Rough figures, taken from calculations and perturbed at random

We ran approximate HSE06 on a N atom at an interstitial site beside C at a Ga site in wurtzite GaN (P63mc) and found that its transition level above valence band (+2/+1) is 1.6 eV. We ran approximate HSE06 on interstitial H in the first coordination shell of the N_O substitutional defect in HfO2 (Pca21) and found that its thermodynamic +4/+2 level above the valence band is 1.32 eV. When Si on the Zr site in monoclinic ZrO2 (P21/c) is calculated with approximate HSE06 (remark: some electrons of Si_Zr(-2) may be the host's own), the -1/-2 charge-state transition energy above the VBM is 4.67 eV. When a complex of P on the Si site and an extra, interstitial H atom in 4H-SiC (P63mc) is calculated with approximate HSE06, the +2/0 level, VBM-referenced is 1.24 eV.